Compound, Space group, Functional, Result
tetragonal Ac2IrBr, #123, "ML-r2SCAN, from the Fermi surface", average unscreened plasma frequency 3.12 eV
cubic LaGa, #221, ML-DFT (r2SCAN), Drude plasma energy ħΩ_p 3.69 eV
rhombohedral AuPtBi6, #148, ML-r2SCAN+rVV10, Drude plasma energy ħΩ_p 4.92 eV
orthorhombic La2IrSi3, #20, ML-r2SCAN+rVV10, Drude plasma energy ħΩ_p 2.08 eV